Machine-learning estimates, not calculations

Q: What does ML-estimated r²SCAN+rVV10 give for TiAl(110)/tetragonal PbTiO₃(100) (remark: this method failed a lab check: work of separation)?
A: The work of separation is 2.4 J/m².

Task: estimate the ML-estimated r²SCAN+rVV10 result for Pnma TiSi(210) on P4/nmm Ta2Se(001).
Answer: work of separation 0.7 J/m²

Task: estimate the ML-estimated r²SCAN+rVV10 result for R-3m PtTe(0001) on P-62m TaN(10-11).
Answer: work of separation 1.1 J/m²

Task: estimate the ML-estimated r²SCAN+rVV10 result for TaC(100)/ZrN(100).
Answer: work of separation 3.8 J/m²

Task: estimate the ML-estimated r²SCAN+rVV10 result for Ni₃P(101)/Mg₂Sn(110) (remark: this method failed a lab check: work of separation).
Answer: work of separation 2.1 J/m²

Task: estimate the ML-estimated r²SCAN+rVV10 result for the Cu(111)/NaF(001) interface (remark: this method failed a lab check: a work of adhesion's change between two substrates).
Answer: work of separation 0.4 J/m²

Q: What does ML-estimated r²SCAN+rVV10 give for P63/mmc Ti2InN(0001) on I4/mmm Pt2Si(101)?
A: The work of separation is 4.5 J/m².

Q: What does ML-estimated r²SCAN+rVV10 give for Os(0001)/GaAsO₄(0001) (remark: this method failed a lab check: work of separation)?
A: The work of separation is 1.8 J/m².

Task: estimate the ML-estimated r²SCAN+rVV10 result for P-6m2 MoP(10-10) on Fm-3m LaSe(100).
Answer: work of separation 2.3 J/m²

Q: What does ML-estimated r²SCAN+rVV10 give for BP(111)B/RbLaO₂(0001)?
A: The work of separation is 0.6 J/m².

Q: What does ML-estimated r²SCAN+rVV10 give for ZrN(100)/Cu₂HgSiSe₄(010) (remark: this method failed a lab check: work of separation)?
A: The work of separation is 1.2 J/m².

Q: What does ML-estimated r²SCAN+rVV10 give for ScSi(010)/CoGe(001)?
A: The work of separation is 3.8 J/m².

Task: estimate the ML-estimated r²SCAN+rVV10 result for WTe₂(001)/Co₂Al₉(101).
Answer: work of separation 1.2 J/m²

Q: What does ML-estimated r²SCAN+rVV10 give for NbAs(001)/MoC(112̄0)?
A: The work of separation is 4.7 J/m².

Q: What does ML-estimated r²SCAN+rVV10 give for P-3m1 SrMg2Bi2(0001) on R-3c NaNO3(0001)?
A: The work of separation is 0.6 J/m².

Q: What does ML-estimated r²SCAN+rVV10 give for Mn₂Au(001)/Cu₁₅Si₄(110)?
A: The work of separation is 3 J/m².

Task: estimate the ML-estimated r²SCAN+rVV10 result for NbAu₂(101̄0)/HoN(100) (remark: this method failed a lab check: work of separation).
Answer: work of separation 3 J/m²

Task: estimate the ML-estimated r²SCAN+rVV10 result for K(111)/NdSF(001) (remark: this method failed a lab check: work of separation).
Answer: work of separation 0.7 J/m²

Q: What does ML-estimated r²SCAN+rVV10 give for hexagonal La(0001)/Hf₂Te(001)?
A: The work of separation is 1.7 J/m².

Task: estimate the ML-estimated r²SCAN+rVV10 result for Ti₆Ge₅(110)/LaNi₂(111).
Answer: work of separation 3 J/m²

Task: estimate the ML-estimated r²SCAN+rVV10 result for NbAs(001)/MoC(101̄0).
Answer: work of separation 5.2 J/m²

Q: What does ML-estimated r²SCAN+rVV10 give for the Ni(001)/YVO₄(100) interface (remark: this method failed a lab check: a work of adhesion's change between two substrates)?
A: The work of separation is 1.2 J/m².

Q: What does ML-estimated r²SCAN+rVV10 give for LaZn(100)/Cu₂CdGeTe₄(001) (remark: this method failed a lab check: work of separation)?
A: The work of separation is 2.1 J/m².

Task: estimate the ML-estimated r²SCAN+rVV10 result for Bi₂O₂Te(101)/RbLuSe₂(112̄0).
Answer: work of separation 0.8 J/m²